Machine-learning estimates, not calculations

formula, functional, work of separation W_sep [J m⁻²]
Ga(111) (Cmce)/Sn(100) (I41/amd) junction, ML-r2SCAN+rVV10, 1.23
TiSe(10-10) (P63/mmc)/LuPd(100) (Pm-3m) junction, ML-r2SCAN+rVV10, 2.23
ZrSe2(0001) (P-3m1)/Rb2O(100) (Fm-3m) junction, ML-r2SCAN+rVV10, 0.49
P-6m2 NbN(10-10) on P6/mmm YSi2(10-10), ML-r2SCAN+rVV10, 1.61
WC(10-10) (P-6m2)/CoSi(110) (P213) junction, ML-r2SCAN+rVV10, 3.38
Pnma Ca2Sn(001) on P42/nmc ZrO2(001), ML-r2SCAN+rVV10, 1.18
Cmcm Sr2Ta2O7(010) on P-4m2 InGaP2(100) [zincblende (110)], ML-r2SCAN+rVV10, 0.87
NaF(100) (Fm-3m)/Mg2Si(111) (Fm-3m) junction, ML-r2SCAN+rVV10, 0.53